Estimates from a network trained on simulations

Calculations on cubic TiN(100) on top of tetragonal SnO$_2$(110), fit 3 with ML-r²SCAN+rVV10 with HSE06 band edges (remark: this method failed a lab check) yield an electron barrier of -0.47 eV.